Estimated by a model fitted to DFT

* SiC, 0 state of In on Si moving with a neighbouring V_Si, 4H: ML-r2SCAN kinetic barrier to long-range diffusion 5.61 eV